Properties predicted by machine learning for materials that may not exist (not calculations).

Compound; Functional; Valence band offset ΔE_v (positive if lower in the substrate) [eV]
Fm-3m SrSe(100) on P4/nmm LaCuOS(102); ML-r²SCAN+rVV10 with HSE06 band edges; -0.6
P6/mmm Li3N(10-10) on I4/mmm CaO2(001); ML-r²SCAN+rVV10 with HSE06 band edges; 2.9
monoclinic Ba2Bi2O5(100)/cubic Si(100); ML-r²SCAN+rVV10 with HSE06 band edges; -1.5
R-3m Bi2GeTe4(0001) on R-3 Y6WO12(11-20); ML-r²SCAN+rVV10 with HSE06 band edges; 0.7
R-3m CuAlO2(01-12) on P63/mmc WS2(0001); ML-r²SCAN+rVV10 with HSE06 band edges; -0.4
R-3 La4Ti3O12(10-14) on I4/mmm Ba2ZrO4(001); ML-r²SCAN+rVV10 with HSE06 band edges; -0.2
cubic KZnF3(100)/wurtz-stannite Cu2CdSiSe4(010), fit 2; ML-r²SCAN+rVV10 with HSE06 band edges; -2.3
cubic Ar(100)/trigonal SrSb2O6(10-12); ML-r²SCAN+rVV10 with HSE06 band edges; -2.5
tetragonal Ba2CaWO6(001)/cubic SnTe(100); ML-r²SCAN+rVV10 with HSE06 band edges; -3.6
tetragonal InGaP2(100) [zincblende (110)]/cubic NbRuSb(110); ML-r²SCAN+rVV10 with HSE06 band edges; -0.4
orthorhombic YBO3(100)/c-BN(110); ML-r²SCAN+rVV10 with HSE06 band edges; -1.5
trigonal MgBr2(0001)/cubic BeS(110), fit 2; ML-r²SCAN+rVV10 with HSE06 band edges; -0.8
R-3m AgScO2(01-12) on I4mm BaSrTi2O6(100) [perovskite (110)], fit 2; ML-r²SCAN+rVV10 with HSE06 band edges; 1.1
pyrochlore La2Zr2O7(110)/cubic NaCl(100); ML-r²SCAN+rVV10 with HSE06 band edges; 0.8
Pm-3m Mg3NF3(100) on P-4m2 CdZnTe2(112) [zincblende (110)]; ML-r²SCAN+rVV10 with HSE06 band edges; -1.9
tetragonal Ba2PbO4(110)/SiC(100) [F-43m], fit 2; ML-r²SCAN+rVV10 with HSE06 band edges; -0.8